Estimates, from a fitted model

Table. ML-estimated work function [electron volts].
Hf2K3Y3Ge2Si3: 2.14
Ca1 Pd1: 3.10
La0.17Sr0.83B6: 2.76
La1 S3: 4.75
Bi2 Mg1 O4: 4.99
Cl3 H6 N1 O1 Sn1: 4.89
Sn0.1Pb0.9Se0.9S0.1: 4.70
C0.5Ti0.5O2: 5.82
Ag2 S2 Te1: 5.25
InPt10: 5.46
Ag1 As2 Bi1 Se6: 5.35
Ge2 S4 Sn1 [R-3m]: 5.20
ZrSe1.7S0.3: 5.31
Mg2 O1: 3.55
B4 Ga1 La2: 2.80
Er1 Ga1 O3: 4.34
Hf0.95Zr0.05Si2: 4.50
Hf0.2111Zr4.0109Ni [R-3m]: 3.62
O8 V5: 4.31
NaGa2: 3.17
Ga6 Nb1: 4.37
In1 Ta5: 4.42
GeH6CBr3N: 4.78
Ni0.25Pd0.75: 5.05